## Pm3̄m barium zirconate (110)/I4̄3d bismuth orthosilicate (110) interface
ML-r2SCAN+rVV10 with HSE06 band edges results
valence offset (film less substrate): 0.01 eV

## Fm3̄m cadmium oxide (100)/Amm2 barium titanate (100) interface
ML-r2SCAN+rVV10 with HSE06 band edges results
valence offset (film less substrate): 0.28 eV

## Fm3̄m sodium bromide (100)/P6₃/mmc molybdenum disulfide (0001) interface
ML-r2SCAN+rVV10 with HSE06 band edges results
valence offset (film less substrate): -1.18 eV

## Fm3̄m cesium hydride (100)/F4̄3m indium phosphide (111)B interface
ML-r2SCAN+rVV10 with HSE06 band edges results
valence offset (film less substrate): -0.95 eV